Calculated results with some random noise added

Q: What does approximate HSE06 hybrid DFT give for a nitrogen–sodium defect pair (N_O–Na_i) in alpha-quartz SiO2?
A: The binding energy Eb for N_O⁰ + Na_i⁺ → (N_O–Na_i)⁺ (isolated defects minus complex) is 0.79 eV.